Values estimated by a neural network for real and hypothetical materials.

[ML-r2SCAN with spin–orbit coupling] Rb2Mg(SeO3)2 (space group Pmmm, no. 47): valence spin splitting coefficient α = 0.0000 eV Å
[ML-r2SCAN with spin–orbit coupling] Mg6MnSn4GeO18 (space group P212121, no. 19): valence spin splitting coefficient α = 0.0435 eV Å
[ML-r2SCAN with spin–orbit coupling] Ba6Ca6Sb3As3P2 (space group P-1): valence spin splitting coefficient α = 0.0000 eV Å
[ML-r2SCAN with spin–orbit coupling] In10H8Cu2N8 (space group P21/c, no. 14): valence spin splitting coefficient α = 0.0000 eV Å
[ML-r2SCAN with spin–orbit coupling] Na2AgBr3 (space group I-42d): valence spin splitting coefficient α = 0.0862 eV Å
[ML-r2SCAN with spin–orbit coupling] Cu2ZnZrSe3S (space group P-1, no. 2): valence spin splitting coefficient α = 0.0000 eV Å
[ML-r2SCAN with spin–orbit coupling] TlSeO4 (space group R-3, no. 148): valence spin splitting coefficient α = 0.0000 eV Å
[ML-r2SCAN with spin–orbit coupling] Si26H36Cl2O6P2 (space group P-1, no. 2): valence spin splitting coefficient α = 0.0000 eV Å
[ML-r2SCAN with spin–orbit coupling] Rb2Be(SeO3)2 (space group R-3m, no. 166): valence spin splitting coefficient α = 0.0000 eV Å
[ML-r2SCAN with spin–orbit coupling] B12H32In2Cl8N2O6 (space group P-1, no. 2): valence spin splitting coefficient α = 0.0000 eV Å
[ML-r2SCAN with spin–orbit coupling] Rb2CaZrSe4 (space group P2/m, no. 10): valence spin splitting coefficient α = 0.0000 eV Å
[ML-r2SCAN with spin–orbit coupling] N14H8S2 (space group P21/c, no. 14): valence spin splitting coefficient α = 0.0000 eV Å